Predictions of a model fitted to DFT for materials that may not exist

With ML-r2SCAN+rVV10, we obtain for glassy Zr0.68Mg0.24Lu0.08Ox (remark: a learned potential made the glass) a formation energy per atom (E_form) of -3.5 eV atom⁻¹.